Estimates, from a fitted model

Columns: ML-estimated bulk modulus [GPa]; ML-estimated total thermal conductivity [W/(m K)]; ML-estimated formation enthalpy [eV/atom]
Cl8CsGeV, 12 0.78 -1.47
AlFe2C, 180 17.9 -0.17
Tb0.6La0.4ClO, 90 2.31 -3.50
VMnSO5F, 66 1.96 -2.13
Fe1.1Mg0.9SiO4, 140 3.35 -2.67
Ca2BiPO6 [Pnma], 78 1.64 -2.71
In6Fe3AsCl3F33, 27 1.79 -2.36
RbBr0.9Cl0.1, 15 1.89 -2.04
FeI, 22 2.17 -0.27
MnReClO4, 34 1.93 -1.71
Cl0.67C0.34N0.66, 10 2.50 0.23
EuB12 [Fm-3m], 190 22.0 -0.32
Zr2.22Ni2Sn0.78, 150 11.1 -0.61
CsLaPbBr6, 13 0.337 -1.79
Ru2TbCN, 210 14.4 -0.56
ZrS1.92O0.08, 37 6.0 -1.83